Task: estimate the ML-HSE06 result for a substitutional aluminum impurity at the zinc site in ordered Mg0.75Zn0.25O in P4/mmm, no. 123 (remark: further charges may be stable).
Answer: charge-state transition level (0/+) referenced to the VBM 4.5 eV

Task: estimate the ML-HSE06 result for B vacancy in AgBSe3 in P21/c (remark: further charges may be stable).
Answer: charge-state transition level (0/+) referenced to the VBM 0.3 eV

Task: estimate the ML-HSE06 result for a substitutional niobium impurity at the hafnium site in Sr2Hf3O8 in C2/m, no. 12 (remark: further charges may be stable).
Answer: charge-state transition level (0/+) referenced to the VBM 3.9 eV

Q: What does ML-r²SCAN with HSE06 band edges give for a hydrogen interstitial defect in Zn4O(PO4)2 in P21/c, no. 14 (remark: further charges may be stable)?
A: The charge-state transition level (0/+) referenced to the VBM is 4.4 eV.